| Crystal | Symmetry | System | Theory | Remark | Ionization potential [eV] |
|---|---|---|---|---|---|
| wurtzstannite SnZnCu2S4(1 2 0) slab | - | from the bulk band edges | ML-HSE | - | 5.71 |
| MgHfN2 | I41/amd | (101) surface, from the bulk band edges | ML-HSE | - | 4.56 |
| Sr3In2(AsO4)4 | P21/c | (010) surface, from the bulk band edges | ML-HSE | - | 8.32 |
| cotunnite-type BaH2(0 0 1) slab | - | from the bulk band edges | ML-HSE | - | 4.57 |
| V3Nb2O8(0 0 1) slab | P-1 | from the bulk band edges | ML-HSE | - | 3.95 |
| AlBiO3(1 0 0) slab | Pcca | from the bulk band edges | ML-HSE | - | 6.49 |
| CaCr2O4 | Pnma | (101) surface, from the bulk band edges | ML-r2SCAN+U | - | 5.86 |
| Cu3BaO4(0 0 1) slab | Cmmm | from the bulk band edges | ML-HSE | - | 2.66 |
| Mo2Na2O7(1 0 1) slab | P-1 | from the bulk band edges | ML-r²SCAN | - | 7.40 |
| Mg2TaN3 | C2/c | (001) surface, from the bulk band edges | ML-r²SCAN | - | 4.89 |
| ScBiO3(1 2 0) slab | Pna21 | from the bulk band edges | ML-HSE | - | 6.34 |
| AlGaSrTe4(1 0 0) slab | P4/nbm | from the bulk band edges | ML-HSE | - | 5.90 |
| CuDyBaS3(1 3 0) slab | Cmcm | from the bulk band edges | ML-r2SCAN+rVV10 | 4f levels left out | 4.07 |
| Ni4MnO5(0 1 0) slab | C2/m | from the bulk band edges | ML-r2SCAN+U | - | 4.59 |
| MoRe3Cu4H24(0 1 0) slab | P-1 | from the bulk band edges | ML-r2SCAN+U | - | 4.96 |
| CoLaSr2O5(0 1 0) slab | Ccce | from the bulk band edges | ML-r2SCAN+U | - | 3.78 |
| Fe2CsSe3(1 3 0) slab | Cmcm | from the bulk band edges | ML-HSE | - | 5.64 |
| GaBO3 | P21 | (001) surface, from the bulk band edges | ML-r²SCAN | - | 8.77 |
| Na2ZnBr4 | Pnma | (100) surface, from the bulk band edges | ML-HSE | - | 7.88 |
| Ti3ZnSi2Ag4O13(0 1 0) slab | P-1 | from the bulk band edges | ML-r²SCAN | - | 6.25 |
| H13C16S2NO7(0 2 1) slab | P1 | from the bulk band edges | ML-r²SCAN | - | 6.07 |
| KPdAsS4 | I4/mcm | (110) surface, from the bulk band edges | ML-HSE | - | 5.01 |
| Zn3CdGaSbTe5 | Cc | (021) surface, from the bulk band edges | ML-HSE | - | 5.23 |
| Fe2Ni2O5 | P-1 | (12-2) surface, from the bulk band edges | ML-HSE | - | 6.46 |
| Ag2CaSiSe4(1 0 1) slab | I-42m | from the bulk band edges | ML-HSE | - | 4.97 |
| MoSnPO4F(1 0 3) slab | I41/a | from the bulk band edges | ML-HSE | - | 6.23 |
| GaScS3(0001) slab | R3m | from the bulk band edges | ML-r2SCAN+rVV10 | - | 6.41 |
| Sn3Sb4O12(1 0 0) slab | I-43d | from the bulk band edges | ML-HSE | - | 6.87 |
| AlBe3Li13SiO13(0 0 1) slab | P21/c | from the bulk band edges | ML-r²SCAN | - | 5.58 |
| VNb3RbCl11(1 0 0) slab | Pnma | from the bulk band edges | ML-HSE | - | 5.19 |
| LaCSO3F3(11-20) slab | R-3 | from the bulk band edges | ML-HSE | - | 8.26 |
| Au5Cs7O2(1 0 0) slab | Immm | from the bulk band edges | ML-r2SCAN+U | - | 2.70 |